Formula; Space group; Functional; Highest phonon frequency [cm-1]
MnH4; P21/c; ML-r2SCAN+U+rVV10; 2359